Calculated results with some random noise added

## bixbyite yttrium oxide, silicon-oxygen pair (Si_Y–O_i)
approximate HSE06 hybrid DFT results
remark: the host may rearrange around Si_Y–O_i(+3)
binding energy for Fermi level at the host's own trapped hole's level (energy released on pairing): 0.21 eV

## alpha-quartz silica, fluorine-hafnium pair (F_O–Hf_Si)
approximate HSE06 hybrid DFT results
remark: the host may rearrange around F_O(0)
binding energy for neutral defects (energy released on pairing): 0.72 eV

## monoclinic ordered Hf0.5Zr0.5O2 [Pc], magnesium-scandium pair (Mg_Hf–Sc_Hf), an ordered alloy
approximate HSE06 hybrid DFT results
remark: the host may rearrange around Mg_Hf–Sc_Hf(+1); the host may rearrange around Mg_Hf(+1); a lower state of Mg_Hf(+1) may be missing
binding energy for (Mg_Hf–Sc_Hf)• formed from Mg_Hf• + Sc_Hf× (energy released on pairing): 0.81 eV

## monoclinic hafnium oxide [P21/c], nitrogen-strontium pair (N_O–Sr_Hf)
approximate HSE06 hybrid DFT results
remark: the host may rearrange around N_O–Sr_Hf(+4); N_O–Sr_Hf(+4) may not be converged
(+4/+3) thermodynamic transition level below the conduction band edge: 5.65 eV

## zinc-blende boron arsenide [F-43m], hafnium diffusing interstitially, q=+2
approximate r2SCAN meta-GGA results
migration barrier for 3D diffusion: 2.55 eV

## α-quartz GeO2 [P3121], F on O's site next to Si on Ge's site
approximate HSE06 hybrid DFT results
binding energy for (F_O–Si_Ge)• formed from F_O• + Si_Ge× (energy released on pairing): 0.19 eV

## h-boron nitride, silicon-vacancy pair (Si_B–v_B)
approximate HSE06 hybrid DFT results
remark: Si_B–v_B(-3) may not be converged
(-2/-3) thermodynamic transition level above the valence band edge: 5.6 eV

## cubic indium oxide, tin-titanium pair (Sn_In–Ti_In)
approximate HSE06 hybrid DFT results
binding energy for neutral defects (energy released on pairing): -0.56 eV

## β-silicon nitride [P63/m], titanium-vacancy pair (Ti_Si–v_N)
approximate HSE06 hybrid DFT results
(+3/+1) thermodynamic transition level above the valence band edge: 0.73 eV

## gallium arsenide, vacancy-hydrogen pair (v_As–H_i)
approximate HSE06 hybrid DFT results
remark: v_As–H_i(-2) can rearrange into a lower defect; v_As–H_i can rearrange into a lower defect
(0/-2) thermodynamic transition level above the valence band edge: 1.21 eV

## monoclinic gallium oxide, lithium-lithium pair (Li_Ga–Li_Ga)
approximate HSE06 hybrid DFT results
remark: Li_Ga–Li_Ga(-4) may not be converged
(-3/-4) thermodynamic transition level above the valence band edge: 2.68 eV

## indium phosphide, hafnium diffusing interstitially, q=+4
approximate r2SCAN meta-GGA results
migration barrier for 3D diffusion: 2.22 eV

## WC-type tantalum nitride [P-6m2], boron diffusing interstitially
approximate r2SCAN meta-GGA results
barrier to migration along the (0 0 1) plane: 0.46 eV

## hafnon (hafnium silicate), nitrogen-silicon pair (N_O–Si_Hf)
approximate HSE06 hybrid DFT results
(+1/0) thermodynamic transition level above the valence band edge: 2.27 eV

## rhombohedral lithium tantalate [R3c], hydrogen diffusing interstitially, q=+1
approximate HSE06 hybrid DFT results
migration barrier height along [1 -1 -1]: 0.27 eV

## zinc oxide, copper-indium pair (Cu_Zn–In_Zn)
approximate HSE06 hybrid DFT results
binding energy for Fermi level in the middle of the gap (energy released on pairing): 0.21 eV

## 4H-silicon carbide, chlorine-oxygen pair (Cl_C–O_i)
approximate HSE06 hybrid DFT results
binding energy for neutral defects (energy released on pairing): 2.99 eV

## alpha-SnO [P4/nmm], N on O's site next to Na on Sn's site
approximate HSE06 hybrid DFT results
binding energy for (N_O–Na_Sn)′′ formed from N_O′ + Na_Sn′ (energy released on pairing): -0.47 eV

## gallium nitride, carbon-iron pair (C_N–Fe_Ga)
approximate HSE06 hybrid DFT results
(0/-1) thermodynamic transition level below the conduction band edge: 1.71 eV

## InGaZnO4 [P2/m], Li on Zn's site next to a vacancy of Ga, an ordered alloy
approximate HSE06 hybrid DFT results
remark: Li_Zn–v_Ga(0) can rearrange into a lower defect; the host may rearrange around Li_Zn–v_Ga(-1); Li_Zn–v_Ga can rearrange into a lower defect
(0/-1) thermodynamic transition level above the valence band edge: 1.42 eV

## monoclinic zirconia [P21/c], cobalt diffusing interstitially, q=+3, unpaired electrons: 2
approximate r2SCAN meta-GGA results
remark: If the spin changes on the way, to 4 unpaired electrons, the barrier in r2SCAN could be as low as 2.93 eV
barrier to migration along the (1 0 0) plane: 3 eV

## rock-salt titanium carbide [Fm-3m], migration of the W_Ti–v_Ti pair
approximate r2SCAN meta-GGA results
remark: The C atoms round a vacancy of Ti can bond to each other in many ways, of which a search meets only some
migration barrier for 3D diffusion: 6.82 eV

## zinc-blende Si0.5Ge0.5 [F-43m], phosphorus-antimony pair (P_Ge–Sb_Si), an ordered alloy
approximate HSE06 hybrid DFT results
binding energy for neutral defects (energy released on pairing): 0.9 eV

## aluminum nitride, calcium-silicon pair (Ca_Al–Si_Al)
approximate HSE06 hybrid DFT results
remark: at or just beyond a band edge in HSE06
(0/-2) thermodynamic transition level above the valence band edge: 5.73 eV